Estimates for ideal, clean interfaces

RbHoSe<sub>2</sub>(10-14) (R-3m)/B<sub>6</sub>P(10-11) (R-3m) interface by estimated r²SCAN+rVV10 -> work of separation (WoS) 1.18 J/m2
BaPd(111) (Cmcm)/Ca(100) (Fm-3m) interface by estimated r²SCAN+rVV10 -> work of separation (WoS) 1.21 J/m2
La(111) on TiSi2(111) (C54 structure) by estimated r²SCAN+rVV10 (remark: this method has passed no lab check, and failed one on pairs that react) -> interfacial cleavage energy 2.62 J/m2
Cr(100) (Im-3m)/MoO<sub>2</sub>(100) (P4<sub>2</sub>/mnm) interface by estimated r²SCAN+rVV10 -> work of separation (WoS) 2.41 J/m2
K<sub>2</sub>Se<sub>3</sub>(010) (Cmc2<sub>1</sub>)/CoAsS(100) (Pca2<sub>1</sub>) interface by estimated r²SCAN+rVV10 -> work of separation (WoS) 0.94 J/m2
CdS(0001)A (P6<sub>3</sub>mc)/InSe(0001) (P-6m2) interface by estimated r²SCAN+rVV10 -> work of separation (WoS) 0.28 J/m2
V<sub>3</sub>B<sub>4</sub>(001) (Immm)/Y<sub>5</sub>Si<sub>3</sub>(10-10) (P6<sub>3</sub>/mcm) interface by estimated r²SCAN+rVV10 -> work of separation (WoS) 3.47 J/m2
CuAu(101) on PtSi(011) (MnP structure) by estimated r²SCAN+rVV10 (remark: this method has passed no lab check, and failed one on pairs that react) -> interfacial cleavage energy 2.35 J/m2